Output of a DFT surrogate (not simulated directly)

With ML-r2SCAN, we obtain for Rh7Sn32CoZn24Sr16 in R3m, No. 160 a B0 of 59 GPa.